Calculated results with some random noise added

approximate HSE06 predicts that Cr atom at an interstitial site carrying total charge 0 in BN (hexagonal) (remark: At the highest saddle the closed shell isn't the lowest electronic state; If the spin changes on the way, to 4 unpaired electrons, the barrier in r2SCAN could be as low as 0.35 eV; If the spin changes on the way, to 4 unpaired electrons, the barrier in HSE06 could be as low as 0.19 eV; If the spin changes on the way, to 2 unpaired electrons, the barrier in r2SCAN in the smaller cell could be as low as 1.31 eV) has a migration barrier (within the (0 0 1) plane) of 1.97 eV.